Provenance: each value below was estimated by a machine-learned model emulating the named method, and none was calculated or measured. Some random noise has been added.

System: the Ba_Ga substitutional defect immediately neighbouring P substituting for O in β-Ga2O3; functional: surrogate HSE06; pairing energy (isolated neutral defects minus neutral pair, positive if bound): 1.5 eV.
The table lists the surrogate HSE06 binding energy (drop in energy from two distant neutral defects to one neutral pair) for zinc-blende InP containing the V_P defect and the F-on-P substitution as nearest neighbours as 1.7 eV.
Within surrogate HSE06, the pairing energy (isolated neutral defects minus neutral pair, positive if bound) for a single Ru interstitial next to F substituting for S in bulk 2H-WS2 comes to about 0.1 eV.
Turning to Cd occupying one C site directly beside the Ba_C substitutional defect in diamond, the surrogate HSE06 neutral-state binding energy amounts to 1.46 eV.
With exchange and correlation described by surrogate HSE06, the pairwise binding energy for a complex of Zn on the Si sublattice and Cd substituting for Si at nearest-neighbour separation in SiO2 (remark: all defects neutral) is 2.1 eV.
Within surrogate HSE06, the complex binding energy (sum of the two neutral formation energies minus that of the neutral pair) for the Sc_Zn substitutional defect and an extra W atom between lattice sites on neighbouring sites in InGaZnO4 (P2/m) comes to 0.41 eV.
The surrogate HSE06 number for the pair binding energy (energy of the isolated neutral defects minus that of the neutral pair) of a single Se atom replacing O and the Ba-on-Sn substitution on neighbouring sites in SnO2 (P42/mnm) is 1.37 eV.
For the pair binding energy (energy of the isolated neutral defects minus that of the neutral pair) of vanadium at a site normally held by Ti in the first coordination shell of a single Ru interstitial in anatase TiO2, surrogate HSE06 yields 0.9 eV.
